* hexagonal Cl9Si2Tl3 (P6_3/mmc, #194): ML-r2SCAN+U+rVV10 and HSE06 static dielectric constant 13.1
* AuBe2BSe4 (Pmc21): ML-r2SCAN static dielectric constant 10.1
* orthorhombic Li4O5V (Pmm2, #25): ML-r2SCAN+U, with HSE06's ε∞ static dielectric constant 7.0
* monoclinic Mo2NiO7 (Pc, #7): ML-r2SCAN+U and HSE06 static dielectric constant 14.0
* triclinic H17Rh2C7NCl2 (P-1, #2): ML-r2SCAN and r2SCAN+rVV10 static dielectric constant 4.03
* orthorhombic O5P2 (Pnma, #62): ML-r2SCAN static dielectric constant 5.52
* Zn3CdNi2P4S14 (C2): ML-r2SCAN and r2SCAN+rVV10 static dielectric constant 10.0
* orthorhombic CuO5SeY2 (Pnma, #62): ML-r2SCAN+U and HSE06 static dielectric constant 15.1
* orthorhombic CoNbO5V (Pnma, #62): ML-r2SCAN+U and HSE06 static dielectric constant 14.1
* monoclinic Cd2ClP3 (C2/c, #15): ML-r2SCAN static dielectric constant 13.7
* cubic Br6Cs2U (Fm-3m, #225): ML-r2SCAN+U and HSE06 static dielectric constant 6.27
* rhombohedral BiCsSe3 (R3m, #160): ML-r2SCANh static dielectric constant 23.2
* triclinic FeO12V5 (P1, #1): ML-r2SCAN+U and HSE06 static dielectric constant 12.3
* orthorhombic CsHoMgS3 (Cmcm, #63): ML-r2SCAN and r2SCAN+rVV10 static dielectric constant 9.6
* Ba4Zn2Te2S3O (P1): ML-r2SCANh static dielectric constant 12.6
* monoclinic Cs2S7Sb4 (C2/c, #15): ML-r2SCAN and r2SCAN+rVV10 static dielectric constant 21.2
* tetragonal Hf2O6Ti (I4_1/amd, #141): ML-r2SCAN0 static dielectric constant 16.5
* tetragonal Ba2HfKO7Ta (P4/nmm, #129): ML-r2SCAN+U, with HSE06's ε∞ static dielectric constant 33.1
* monoclinic AuBi9O19Si2 (Cm, #8): ML-r2SCAN static dielectric constant 36.0
* rhombohedral BaCa6Nb4O17 (R-3m, #166): ML-r2SCAN static dielectric constant 29.8
* trigonal Co2CrO12Te2Y (P-31c, #163): ML-r2SCAN+U and HSE06 static dielectric constant 11.6
* Li7TaO6 (R3): ML-HSE06 static dielectric constant 13.0
* trigonal F6HInNi (P312, #149): ML-r2SCAN+U and HSE06 static dielectric constant 5.45
* monoclinic LaRb2S3ScTe3 (P2_1/c, #14): ML-r2SCAN and r2SCAN+rVV10 static dielectric constant 13.4